Machine-learning estimates, not calculations

ML-estimated r2SCAN+rVV10 predicts that BAs (110) on top of Cs2P3 (001) has a work of separation of 0.3 J/m^2.

ML-estimated r2SCAN+rVV10 gives IrGe (001) on top of WSe2 (0001) (remark: this method failed a lab check: work of separation) a work of separation of 0.5 J/m^2.

ML-estimated r2SCAN+rVV10 gives ScPt3 (100) on top of BaAgP (10-10) (remark: this method failed a lab check: work of separation) a work of separation of 2.25 J/m^2.

ML-estimated r2SCAN+rVV10 predicts that Pm-3m Ni3Ge(100) on C2/c LuNbO4(110) (remark: this method failed a lab check: work of separation) has a work of separation of 1.58 J/m^2.